Estimated by a model fitted to DFT

estimated r2SCAN+rVV10 run on film of Ti(0001) [P6₃/mmc] on Sr(101̄1) [P6₃/mmc] finished: W_sep = 1.81 J m⁻²
estimated r2SCAN+rVV10 run on film of Pd₅B₂(100) [C2/c] on Ta₂C(101̄0) [P3̄m1] finished: W_sep = 4.9 J m⁻²
estimated r2SCAN+rVV10 run on film of TaNi₂(110) [I4/mmm] on BaAgP(112̄0) [P6₃/mmc] (remark: this method failed a lab check: work of separation) finished: W_sep = 2.32 J m⁻²
estimated r2SCAN+rVV10 run on film of LiRhO₂(0001) [R3̄m] on LaYO₃(110) [Pnma] finished: W_sep = 1.41 J m⁻²
estimated r2SCAN+rVV10 run on film of LuMg(111) [Pm3̄m] on ZrRu(111) [Pm3̄m] finished: W_sep = 4.32 J m⁻²
estimated r2SCAN+rVV10 run on I4/mcm CoSn2(110) on P63/mmc Ti2GaN(10-11) finished: W_sep = 2.18 J m⁻²
estimated r2SCAN+rVV10 run on MoC(101̄0) with a K(110) overlayer (remark: this method has passed no lab check, and failed one on pairs that react) finished: W_sep = 1.26 J m⁻²
estimated r2SCAN+rVV10 run on Ti₂N(110) with a Zr(0001) overlayer (remark: this method has passed no lab check, and failed one on pairs that react) finished: W_sep = 3.52 J m⁻²